Surrogate-model predictions

## cubic Sc2O3 (space group Ia-3), nearest-neighbor pair of an O vacancy and an As_O substitution
ML-estimated HSE06 results
remark: shallow levels aren't counted
thermodynamic +5/+4 level above the valence band: 1.44 eV